Compound  Space group  System  Theory  Remark  Result
Ba6Th3NbPb2Se2S6  P-1  -  ML-r2SCAN  -  elastic shear modulus 27.0 GPa
YCu2/AlGaN2 (0001) contact  -  -  ML-r2SCAN with HSE06 band edges  this method failed a lab check  n-type Schottky barrier 1.36 eV
cubic CoSi2 (111)/orthorhombic InVO4 (001)  -  -  ML-r2SCAN+rVV10  this method failed a lab check  work of interfacial separation 1.71 J m-2
zirconium in cobalt at 750 K  -  -  ML-r2SCAN  -  free energy of grain boundary segregation -0.98 eV
Ti (0001) on a Sr-terminated SrSnO3 (010) (orthorhombic perovskite structure) substrate  -  -  ML-r2SCAN+rVV10 with HSE06 band edges  -  n-type Schottky barrier -0.18 eV
Zn(AsF6)2  P-1  at 300 K  ML-r2SCAN+rVV10  -  κ_L (isotopically pure) 1.62 W/(m·K)
Sr3Mg2Al3In  Amm2  -  ML-r2SCAN  -  ΔH_f -0.27 eV per atom
Ag2GeTeSe2  Cmc2_1  -  ML-r2SCAN  -  elastic shear modulus 12.9 GPa